Estimated by a model fitted to DFT

We ran estimated r2SCAN+rVV10 on a hexagonal Ho(10-11)/monoclinic HfO2(10-1) stack (remark: this method failed a lab check: work of separation) and found that its work of separation per unit area is 2.13 J m⁻². We ran estimated r2SCAN+rVV10 on AgMg(110)/ε-TaN-structured TaN(11−20) (remark: this method has passed no lab check, and failed one on pairs that react) and found that its interface separation energy is 1.65 J m⁻².